Learned estimates of DFT results.

We ran ML-r²SCAN on CrNaSbO6 [P-31c] and found that its hole effective mass m_h* is 5.2 mₑ.
We ran an ML model of a learned potential on amorphous Al72Si28 oxynitride with 24% N and found that its mass density is 2.86 g/cc.
When a hafnium(0001) contact to 1L-ZrNCl is calculated with ML-r2SCAN+rVV10, the unrelaxed work of separation W_sep is 1.07 J m-2.
We ran ML-RPBE on the (100) surface of RhPd3Sb2 [Cmcm] and found that its hydrogen adsorption energy calculated with the RPBE functional is -0.14 eV.
We ran ML-r²SCAN on Ba3P2F4 [I4/mmm] and found that its predicted VBM–CBM gap is 0.00 eV.
When the (105) surface of Rh2PrSi2 [I4/mmm] is calculated with ML-r²SCAN, the WF is 3.53 eV.
We ran ML-HSE06 with spin–orbit coupling on AlP/In0.625Ga0.375P on GaAs(110) (remark: this method failed a lab check) and found that its ΔE_c (In0.625Ga0.375P relative to AlP) is 0.22 eV.
When cubic hafnium carbide (100)/cubic perovskite potassium magnesium hydride (100) is calculated with ML-r2SCAN+rVV10 (remark: this method failed a lab check), the work of separation (WoS) is 0.61 J m-2.
When crystalline WZrN2 on amorphous Al2O3 with 7 O/nm² between them is calculated with ML-r²SCAN (remark: a learned potential made the glass; this method failed a lab check), the effective work function is 5.08 eV.
When Sc2Te3ClI4 [P1] is calculated with ML-r2SCAN+rVV10, the predicted VBM–CBM gap is 0.53 eV.
We ran ML-r²SCAN on a dilute Zn dopant in Ir [Fm-3m] and found that its heat of solution with respect to the pure elemental solute is -0.20 eV.
When the β-Co(110)/2H delafossite silver aluminate (10-10) contact is calculated with ML-r2SCAN+rVV10 with HSE06 band edges (remark: this method failed a lab check), the Schottky barrier Φ_n is 0.92 eV.
We ran ML-r2SCAN+rVV10 on CuAu(101) on Al-ended Ti2AlN(0001) (211 MAX structure) (remark: this method failed a lab check) and found that its interfacial cleavage energy is 3.07 J m-2.
We ran an ML model of a learned potential on amorphous Sb89La11 oxide and found that its mass density is 4.63 g/cc.
We ran ML-r2SCAN+rVV10 with HSE06 band edges on iron(110) in contact with strontium orthotitanate (001) and found that its Schottky barrier Φ_n is 0.04 eV.
When SrCl2F8 [P21212] is calculated with ML-optB86b-vdW, the heat of formation is -1.59 eV atom⁻¹.